Estimated by a model fitted to DFT

Formula  Space group  Case  Method  Binding energy (positive if they attract) (Ti_Hf(-2) + Be_i(0) → Ti_Hf–Be_i(-2)) [eV]
HfO2  Pca21  Ti on Hf's site next to interstitial Be  ML-estimated HSE06  0.44